formula; symmetry; theory; r2SCAN electronic dielectric constant
Hg₃BeS₄; I4̄2m; ML-r²SCAN; 7.96